Calculated results with some random noise added

Q: What does approximate HSE06 give for Ta substituting for Hf directly beside one C atom in place of a host O atom in polar orthorhombic HfO2 (remark: some electrons of C_O–Ta_Hf(-5) may be the host's own; C_O–Ta_Hf(-5) may not be converged; some electrons of C_O–Ta_Hf(-7) may be the host's own; C_O–Ta_Hf(-7) may not be converged)?
A: The -5/-7 thermodynamic level (from VBM) is 6.03 eV.